# Surrogate-model predictions for real and hypothetical materials

Calculations on amorphous Al76B12Li8Si4 oxide with ML-r²SCAN+rVV10 (remark: a learned potential made the glass) yield a dens. of 2.9 g/cm³.

Calculations on Ag4 Fe3(201) surface (C2/m) with ML-r2SCAN meta-GGA yield a vacuum work function of 4.3 eV.

Calculations on Ba2 Ni1 Sr6(100) surface (Fm3̄m) with ML-r²SCAN+rVV10 yield a surface formation energy of 0.4 J/m^2.

Calculations on Be vacancy migration in As6 Be2 Ca1 Si3 (R3̄c) (ion charge: 2, path: the easiest) with ML-r²SCAN on a learned potential's paths yield an E_m of 1.4 eV.

With an ML model of a dielectric-dependent hybrid + SOC, we obtain for La0.5Y0.5InO3/BaGeO3 on Sr0.5Pb0.5SnO3(001) (remark: this method failed a lab check) a conduction band lineup (BaGeO₃ measured from La₀.₅Y₀.₅InO₃) of -3.0 eV.

Calculations on Si₀.₆₂Ca₀.₃₂Y₀.₀₆O₁.₄₈N₀.₁₁ glass with ML-r²SCAN with HSE06's shift (remark: a learned potential made the glass; this method failed a lab check) yield an estimated Tauc-plot optical bandgap of 6.0 eV.

Calculations on a Zn(101̄0) contact to PtS₂ monolayer with ML-r²SCAN+rVV10 yield an unrelaxed work of separation W_sep of 0.5 J/m^2.

Calculations on a tetragonal YSi₂(001) contact to Sb₂S₃(100) with ML-r²SCAN+rVV10 with HSE06 band edges (remark: this method failed a lab check) yield a barrier height Φ_Bn of 0.5 eV.